Machine-learning estimates, not calculations

When a defect pair of a beryllium dopant on a carbon site and an oxygen interstitial in 4H-silicon carbide [P6$_3$mc] is calculated with estimated HSE06 (remark: shallow levels aren't counted), the (0/-) defect level above the top of the valence band is 1.92 eV.